crystal; symmetry; theory; bulk elastic modulus [GPa]
Y₂Pd₉Ag; P4/mmm, #123; ML-r²SCAN; 143
Ba₃NbO₆; R-3, #148; ML-r²SCAN; 77